| compound | symmetry | functional | electronic permittivity |
|---|---|---|---|
| RbKV2O6 | C2/c, #15 | ML-DFT-r2SCAN | 2.93 |
| FeInBiO6 | Pm, #6 | ML-DFT-HSE06 | 6.00 |